Within ML-r²SCAN+rVV10 with HSE06 band edges, P-3m1 Co2AlSi2(01-11) on P-4m2 InGaP2(100) [zincblende (110)] (remark: this method failed a lab check) is found to have an electron barrier of 0.79 eV.
Within ML-r²SCAN+rVV10 with HSE06 band edges, the tetragonal NbP(001)/tetragonal ZrO2(101) contact (remark: this method failed a lab check) is found to have an electron barrier of 1.43 eV.